Machine-learning estimates, not calculations

## theta-aluminum oxide, Fe_{i}-Ta_{Al} associate
ML-HSE06 results
binding energy (positive if they attract) (between neutral defects): 0.91 eV

## B4 zinc(II) oxide, Mn_{i}-Fe_{Zn} associate
ML-estimated HSE06 results
binding energy (positive if they attract) (between neutral defects): 0.61 eV

## 4H-silicon carbide (#186), V_{Si}-Te_{Si} associate
ML-estimated HSE06 results
binding energy (positive if they attract) (Te_Si(+2) + v_Si(0) → Te_Si–v_Si(+2)): 0.45 eV

## zinc-blende boron arsenide, Be_{i}-N_{As} associate
ML-predicted HSE06 results
binding energy (positive if they attract) (between neutral defects): 0.96 eV

## 2H-WSe2 (P63/mmc), B on W's site next to Li on W's site
ML-HSE06 results
binding energy (positive if they attract) (Fermi level at the valence band's top): 1.33 eV

## monoclinic HfO2 (P21/c), Ba on Hf's site next to Sr on Hf's site
ML-predicted HSE06 results
binding energy (positive if they attract) (Ba_Hf(0) + Sr_Hf(-2) → Ba_Hf–Sr_Hf(-2)): 1.03 eV

## tetragonal STO, Sc_{Sr}-Ge_{Ti} associate
surrogate HSE06 results
binding energy (positive if they attract) (Ge_Ti(0) + Sc_Sr(+1) → Ge_Ti–Sc_Sr(+1)): -0.09 eV

## low quartz (silicon dioxide), Mg_{Si}-Be_{Si} associate
surrogate HSE06 results
binding energy (positive if they attract) (Be_Si(0) + Mg_Si(+1) → Be_Si–Mg_Si(+1)): 2.66 eV

## alpha-quartz GeO2 (P3121), Ti on Ge's site next to interstitial Cl
estimated HSE06 results
binding energy (positive if they attract) (Fermi level at the host's own trapped hole's level): 0.35 eV

## 2H-molybdenum disulphide, interstitial vanadium atom next to an interstitial fluorine atom
ML-estimated HSE06 results
binding energy (positive if they attract) (between neutral defects): 1.87 eV

## cuprite (copper(I) oxide), V_{Cu}-Ta_{Cu} associate
estimated HSE06 results
binding energy (positive if they attract) (between neutral defects): 2.3 eV

## monoclinic ZrO2 (P21/c), In on Zr's site next to W on Zr's site
ML-estimated HSE06 results
binding energy (positive if they attract) (Fermi level at the conduction band's bottom): -0.11 eV

## zinc-blende GaP (F-43m), Se on P's site next to interstitial Mn
surrogate HSE06 results
binding energy (positive if they attract) (between neutral defects): 0.54 eV

## β-gallium(III) oxide, Si_{Ga}-Cu_{Ga} associate
estimated HSE06 results
binding energy (positive if they attract) (Cu_Ga(-2) + Si_Ga(+1) → Cu_Ga–Si_Ga(-1)): 0.94 eV

## BN (F-43m), Al on B's site next to Cu on B's site
ML-predicted HSE06 results
binding energy (positive if they attract) (Al_B(0) + Cu_B(-1) → Al_B–Cu_B(-1)): 0.04 eV

## bixbyite scandia, Hf_{Sc}-C_{O} associate
estimated HSE06 results
binding energy (positive if they attract) (Fermi level at mid-gap): 0.06 eV

## zinc-blende GaAs (F-43m), C on As's site next to Li on Ga's site
surrogate HSE06 results
binding energy (positive if they attract) (C_As(-1) + Li_Ga(0) + h⁺ → C_As–Li_Ga(0)): 0.26 eV

## rutile titania (#136), V_{Ti}-Re_{Ti} associate
estimated HSE06 results
binding energy (positive if they attract) (Re_Ti(+3) + v_Ti(-4) → Re_Ti–v_Ti(-1)): 1.16 eV

## wurtzite aluminum nitride, Re_{Al}-Re_{Al} associate
estimated HSE06 results
binding energy (positive if they attract) (Re_Al(+1) + Re_Al(+2) → Re_Al–Re_Al(+3)): -0.71 eV

## diamond cubic Si (Fd-3m), Sb on Si's site next to Ti on Si's site
ML-HSE06 results
binding energy (positive if they attract) (Fermi level at the conduction band's bottom): 0.18 eV

## 2H-tungsten disulphide, interstitial vanadium atom next to an indium-on-tungsten substitution
ML-predicted HSE06 results
binding energy (positive if they attract) (In_W(-2) + vanadium_i(+1) → In_W–vanadium_i(-1)): 1.3 eV

## diamond-cubic germanium, Sb_{Ge}-Cu_{Ge} associate
ML-estimated HSE06 results
binding energy (positive if they attract) (between neutral defects): 1.37 eV

## CaF2 (Fm-3m), Ge on Ca's site next to W on Ca's site
surrogate HSE06 results
binding energy (positive if they attract) (Ge_Ca(-1) + W_Ca(0) → Ge_Ca–W_Ca(-1)): 1.55 eV

## zirconium orthosilicate (#141), Sn_{Si}-Nb_{Si} associate
estimated HSE06 results
binding energy (positive if they attract) (between neutral defects): 0.11 eV